Surrogate-model predictions.

With ML-DFT (r2SCAN), we obtain for CaHf2O2N2 (R3c) (remark: without LO-TO splitting) an ω_max(Γ) of 767 1/cm. With ML-DFT (r2SCAN), we obtain for tetragonal Au₂NiO₄ (I4₁/a) (remark: without LO-TO splitting) an ω_max(Γ) of 649 1/cm. With ML-DFT (r2SCAN), we obtain for orthorhombic Dy₃SbO₇ (C222₁) (remark: without LO-TO splitting) an ω_max(Γ) of 822 1/cm. With ML-r2SCAN+U, we obtain for orthorhombic TiNaF₄ (Pbcn) (remark: without LO-TO splitting) an ω_max(Γ) of 607 1/cm. With ML-DFT (r2SCAN), we obtain for monoclinic SnNiSb₅ (C2/m) (remark: without LO-TO splitting) an ω_max(Γ) of 207 1/cm. Calculations on Lu2TiS5 (Pnma) with ML-DFT (r2SCAN) (remark: without LO-TO splitting) yield an ω_max(Γ) of 404 1/cm. Calculations on triclinic AlAsO₃ (aluminium arsenite) (P1̄) with ML-r2SCAN+rVV10 (remark: without LO-TO splitting) yield an ω_max(Γ) of 911 1/cm. With ML-r2SCAN+rVV10, we obtain for triclinic MgBaGeS₄ (P1̄) (remark: without LO-TO splitting) an ω_max(Γ) of 437 1/cm. With ML-r2SCAN+rVV10, we obtain for orthorhombic Ca₁₀Sr₅Si₆As₁₈ (Pmc2₁) (remark: without LO-TO splitting) an ω_max(Γ) of 432 1/cm. With ML-DFT (r2SCAN), we obtain for double perovskite OsLa₂LiO₆ (remark: without LO-TO splitting) an ω_max(Γ) of 708 1/cm. With ML-r2SCAN+U, we obtain for triclinic CrMg₃Rb₆Ge₂O₁₂ (P1) (remark: without LO-TO splitting) an ω_max(Γ) of 834 1/cm. With ML-DFT (r2SCAN), we obtain for orthorhombic In₂V (Immm) (remark: without LO-TO splitting) an ω_max(Γ) of 224 1/cm. Calculations on triclinic C₁₁H₉FN₂O₃ (P1̄) with ML-r2SCAN+rVV10 (remark: without LO-TO splitting) yield an ω_max(Γ) of 3241 1/cm. Calculations on tetragonal ZnCdB₂As₄ (I4̄2m) with ML-DFT (r2SCAN) (remark: without LO-TO splitting) yield an ω_max(Γ) of 591 1/cm. With ML-hybrid DFT (HSE06), we obtain for Rb2TiO3 (Immm) (remark: without LO-TO splitting) an ω_max(Γ) of 806 1/cm. Calculations on tetragonal CuCo₂Te (P4mm) with ML-DFT (r2SCAN) (remark: without LO-TO splitting) yield an ω_max(Γ) of 263 1/cm. Calculations on monoclinic AuRhInKS₄ (P2₁) with ML-r2SCAN+rVV10 (remark: without LO-TO splitting) yield an ω_max(Γ) of 373 1/cm. Calculations on rhombohedral SnLaSr₃S₆ (R3̄c) with ML-r2SCAN+rVV10 (remark: without LO-TO splitting) yield an ω_max(Γ) of 296 1/cm. Calculations on Cu2YNaO4 (P-3m1) with ML-DFT (r2SCAN) (remark: without LO-TO splitting) yield an ω_max(Γ) of 680 1/cm. With ML-DFT (r2SCAN), we obtain for hexagonal GaFrSiO₄ (P6₃) (remark: without LO-TO splitting) an ω_max(Γ) of 1054 1/cm. Calculations on monoclinic CaSi₄O₉ (C2) with ML-r2SCAN+U (remark: without LO-TO splitting) yield an ω_max(Γ) of 1154 1/cm. Calculations on triclinic RbCOS₄H (P1̄) with ML-DFT (r2SCAN) (remark: without LO-TO splitting) yield an ω_max(Γ) of 3137 1/cm. With ML-DFT (r2SCAN), we obtain for tetragonal AlZr₄CSF (P4mm) (remark: without LO-TO splitting) an ω_max(Γ) of 554 1/cm. With ML-r2SCAN+U, we obtain for Ra2SiO4 (C2/c) (remark: without LO-TO splitting) an ω_max(Γ) of 919 1/cm.